Formula  Symmetry  Method  Result
tetragonal Pd6FeSi  P4/mmm  ML-DFT (r2SCAN)  CIE 1976 lightness 85
C6H18RuHgPt4S5Bi2  P-1  ML-hybrid DFT (HSE06)  predicted Eg^SOC 1.9 eV